Compound & Space group & Functional & Remark & Top optical phonon [cm-1] \\
\hline
SrMn2As2 & I4/mmm & ML-DFT (r2SCAN) & without LO-TO splitting & 241 \\
DyAl2Ge2 & I4/mmm & ML-DFT (r2SCAN) & without LO-TO splitting & 314 \\